Estimates from a network trained on simulations for possibly hypothetical materials (not first-principles results):

We ran ML-r²SCAN on Y6MgRh2 [Immm] and found that its enthalpy of formation is -0.45 eV atom⁻¹.
We ran ML-r2SCAN+rVV10 with HSE06 band edges on TiRu (100) on top of PbSe (100) (remark: this method failed a lab check) and found that its Schottky barrier height for electrons is -0.10 eV.
When ClI3Pu [C2/m] is calculated with ML-HSE06, the predicted energy gap is 0.96 eV.
When a vanadium dopant on a W site in Ca3N4W [Pmn21] is calculated with ML-r2SCAN with HSE06 band edges (remark: further charges may be stable), the (-1/0) CTL above the VBM is 1.13 eV.
We ran ML-r2SCAN+rVV10 on glassy Zn0.67W0.22Ge0.11O1.55 (remark: a learned potential made the glass) and found that its E is 68 GPa.
When Cl6Ga2I2Mn [C2/m] is calculated with ML-r2SCAN+rVV10, the enthalpy of formation is -1.21 eV atom⁻¹.
When a-HfSiO4 covered by MoPb, interfacial oxygen 2 nm⁻² is calculated with ML-r²SCAN (remark: a learned potential made the glass), the work per unit area to separate the interface without relaxation is 0.73 J m⁻².
We ran ML-r2SCAN+rVV10 on the (101) surface of Tl3AsCl6 [P42/m] and found that its surface energy per unit area is 0.22 J m⁻².
We ran ML-r2SCAN+U on BiCrTiO6 [P1] and found that its compression modulus is 160 GPa.
When glassy Si0.71K0.15P0.14O1.845 is calculated with ML-r2SCAN+rVV10 (remark: a learned potential made the glass), the formation energy E_f is -2.82 eV atom⁻¹.
We ran ML-r2SCAN+rVV10 with HSE06 band edges on GdSb (100) on top of ScVO4 (101) (remark: this method failed a lab check; 4f levels left out) and found that its Schottky barrier height for electrons is 0.33 eV.
When PrPt2 (100) grown on Ba2Nb5O9 (001) is calculated with ML-r2SCAN+rVV10 (remark: this method failed a lab check), the work of separation is 2.17 J m⁻².
We ran ML-r2SCAN+rVV10 on anti-anatase-structured Mo2N (101) covered by NiAl (110) (remark: this method failed a lab check) and found that its work of separation is 3.08 J m⁻².
When Br3Tc [R-3m] is calculated with ML-r2SCAN+rVV10 (remark: without LO-TO splitting), the maximum zone-center phonon frequency (no LO-TO splitting) is 289 cm-1.
We ran ML-r²SCAN on Ti6Al3Co2Pt [I4/mmm] and found that its plasma energy ħω_p is 2.13 eV.
When CeHfO16Pb6 [F-43m] is calculated with ML-r²SCAN, the predicted energy gap is 0.98 eV.
We ran ML-r2SCAN+rVV10 on Co2FeAl (111) grown on InN (0001)A (remark: this method failed a lab check) and found that its work of separation is 3.59 J m⁻².
We ran ML-r2SCAN+rVV10 on the AsHRb2Zn(201) surface [P21/m] and found that its surface energy per unit area is 0.36 J m⁻².
We ran ML-HSE06+SOC on the Al0.625In0.375Sb/InAs interface, strained to InP (001) (remark: this method failed a lab check) and found that its conduction-band offset (InAs minus In0.375Al0.625Sb) is -1.03 eV.
When Pbcm CaNb2O4(100) on I-42d AgAlSe2(103) is calculated with ML-r2SCAN+rVV10 (remark: this method failed a lab check), the work of separation is 1.21 J m⁻².
When NaO5TaTi [C2/c] is calculated with ML-r²SCAN, the electron effective mass is 1.29 m_0.
We ran ML-r²SCAN on glassy H-Si-C (37 at.% Si and 11 at.% C, balance H, mass density 1.908 g cm⁻³) (remark: a learned potential made the glass) and found that its static dielectric constant is 8.2.
We ran ML-r2SCAN+U+rVV10 on Br4Cl2K2U [C2/m] and found that its electron effective mass is 17.7 m_0.
We ran ML-r²SCAN on the BCo3Pd9Pt(3-2-18) surface [R3] and found that its WF is 4.88 eV.